Machine-learning estimates, not calculations

* I-43d Y2C3(100) on Fm-3m Co2MnSn(100): ML-estimated r2SCAN+rVV10 work of separation 2.94 J/m²
* Ga (010) on β-NaFeO2-type LiGaO2 (010): ML-estimated r2SCAN+rVV10 (remark: this method failed a lab check: a work of adhesion's change between two substrates) work of separation 1.25 J/m²